formula & theory & remark & work of separation W$_{sep}$ [J m⁻²] \\
\hline
antimony trisulfide (100) with a MgO$_2$H$_2$(0001) overlayer & ML-r²SCAN+rVV10 & this method failed a lab check & 0.18 \\
Pnma Ir2Si(001) on Fd-3m C(100) & ML-r²SCAN+rVV10 & this method failed a lab check & 4.49 \\
Ba$_2$HfS$_4$(001) with a hexagonal cobalt(10$\bar{1}$0) overlayer & ML-r²SCAN+rVV10 & this method failed a lab check & 1.36 \\
R-3 ZnPdF6(01-12) on P63/mmc MoTe2(0001) & ML-r²SCAN+rVV10 & this method failed a lab check & 0.44 \\
niobium diselenide (0001) with a ruthenium dioxide (101) overlayer & ML-r²SCAN+rVV10 & this method failed a lab check & 0.55 \\
KSmS$_2$(10$\bar{1}$4) with a cubic hafnium oxide (111) overlayer & ML-r²SCAN+rVV10 & this method failed a lab check & 0.78 \\
PrHg(100) with a gold(111) overlayer, lattice match 4 & ML-r²SCAN+rVV10 & this method failed a lab check & 3.06 \\
BST50(110) [perovskite (100)] with a scandium digermanide (010) overlayer & ML-r²SCAN+rVV10 & this method failed a lab check & 2.17 \\
praseodymium(0001) with a rhenium(0001) overlayer & ML-r²SCAN+rVV10 & this method failed a lab check & 3.27 \\
ruthenium(10$\bar{1}$0) with a zirconium disilicide (021) overlayer & ML-r²SCAN+rVV10 & this method failed a lab check & 4.64 \\
copper aluminum ditelluride (001) with an AuSn$_4$(010) overlayer & ML-r²SCAN+rVV10 & this method failed a lab check & 0.66 \\
BiAlO$_3$(11$\bar{2}$0) with a titanium dioxide (101) [I4$_1$/amd] overlayer & ML-r²SCAN+rVV10 & this method failed a lab check & 1.77 \\